Output of a DFT surrogate for known or invented materials:

In2ScTa (No. 123)
functional: ML-r²SCAN
remark: probably metallic, and in good metals electrons carry most of the heat
minimum lattice thermal conductivity: 0.70 W m⁻¹ K⁻¹